Wherever a method is named below, the value is a machine-learned estimate of what it would give, not a calculation or measurement. Some random noise has been added.

Here the relaxed work of adhesion for HfSi(111) (FeB structure) coated with TiN(001), with 6.2 atoms/nm² of B at the boundary (remark: this method has passed no lab check, and failed one on pairs that react) is given by surrogate r2SCAN+rVV10 as 2.6 J/m².
The short answer is that the surrogate HSE06 defect-pair binding energy for a pair of adjacent defects in CdTe (F-43m) comprising interstitial Mo and the Co_i defect (remark: all defects neutral) is about 2.7 eV.
For the O interstitial and interstitial Ni in adjacent positions in the ZnSe (F-43m) lattice (remark: all defects neutral), the defect-defect binding energy expected from surrogate HSE06 is about 1.99 eV.
Applied to the Mo/Si(111) heterointerface hosting Ta at an interstitial site (remark: an idealized interface), surrogate r2SCAN gives the segregation energy (final minus initial energy as the dopant leaves the semiconductor interior for the best interface site) as -2.86 eV.
For a pair of adjacent defects in Ge comprising La substituting for Ge and a single Ag atom replacing Ge, the binding energy (cost of moving the two defects far apart, all species neutral) at the surrogate HSE06 level of theory is 1.8 eV.
